Values estimated by a neural network (not calculations).

When a-Zr$_{0.45}$B$_{0.27}$Ta$_{0.19}$Mo$_{0.09}$ is calculated with ML-r2SCAN (remark: a learned potential made the glass; the modulus is about 15% above a fully relaxed glass's), the Young modulus is 128 GPa. We ran ML-r2SCAN+rVV10 on melt-quenched amorphous Nb$_{0.71}$Al$_{0.13}$Ti$_{0.11}$Si$_{0.05}$O$_{x}$ (remark: a learned potential made the glass) and found that its Young modulus is 75 GPa. When amorphous Sc70Mg20Zr10 oxynitride with 31% N is calculated with ML-r2SCAN+rVV10 (remark: a learned potential made the glass), the Young modulus is 142 GPa. When melt-quenched amorphous Ti$_{0.42}$Hf$_{0.26}$Ta$_{0.21}$Nb$_{0.11}$O$_{x}$ is calculated with ML-r2SCAN+rVV10 (remark: a learned potential made the glass), the Young modulus is 114 GPa. We ran ML-r2SCAN+rVV10 on melt-quenched amorphous As$_{0.87}$Bi$_{0.13}$ (remark: a learned potential made the glass) and found that its Young modulus is 30.0 GPa. When melt-quenched amorphous Sb$_{0.52}$Te$_{0.29}$S$_{0.14}$Si$_{0.05}$ is calculated with ML-r2SCAN+rVV10 (remark: a learned potential made the glass), the Young modulus is 23.0 GPa. When amorphous Y34Se41Sn25 is calculated with ML-r2SCAN+rVV10 (remark: a learned potential made the glass), the Young modulus is 46.8 GPa. When amorphous Ta53Bi35Na12 oxide is calculated with ML-r2SCAN+rVV10 (remark: a learned potential made the glass), the Young modulus is 67 GPa. We ran ML-r2SCAN+rVV10 on melt-quenched amorphous Ge$_{0.53}$Se$_{0.26}$Te$_{0.18}$Si$_{0.03}$ (remark: a learned potential made the glass) and found that its Young modulus is 35.1 GPa. When melt-quenched amorphous Ta$_{0.47}$Bi$_{0.25}$Si$_{0.2}$Ti$_{0.08}$O$_{x}$ is calculated with ML-r2SCAN+rVV10 (remark: a learned potential made the glass), the Young modulus is 74 GPa. We ran ML-r2SCAN+rVV10 on amorphous Zr58Mo24Bi18 oxide (remark: a learned potential made the glass) and found that its Young modulus is 89 GPa. We ran ML-r2SCAN+rVV10 on melt-quenched amorphous Te$_{0.67}$Ta$_{0.27}$Ga$_{0.06}$ (remark: a learned potential made the glass) and found that its Young modulus is 31.2 GPa. When melt-quenched amorphous Si$_{0.51}$B$_{0.35}$Zn$_{0.08}$P$_{0.06}$O$_{x}$ is calculated with ML-r2SCAN+rVV10 (remark: a learned potential made the glass), the Young modulus is 45.9 GPa. When melt-quenched amorphous Hf$_{0.73}$Pb$_{0.27}$O$_{x}$ is calculated with ML-r2SCAN+rVV10 (remark: a learned potential made the glass), the Young modulus is 94 GPa. When melt-quenched amorphous Se$_{0.5}$Bi$_{0.29}$Sb$_{0.21}$ is calculated with ML-r2SCAN+rVV10 (remark: a learned potential made the glass), the Young modulus is 23.6 GPa. When melt-quenched amorphous silicon hafnium oxide (Hf/(Si+Hf) = 0.13) is calculated with ML-r2SCAN+rVV10 (remark: a learned potential made the glass), the Young modulus is 69 GPa.